# Properties predicted by machine learning for real and hypothetical materials

Crystal  Symmetry  Method  Predicted band gap [eV]
H7 N11 Ni5 O6  P-1  ML-HSE06  2.72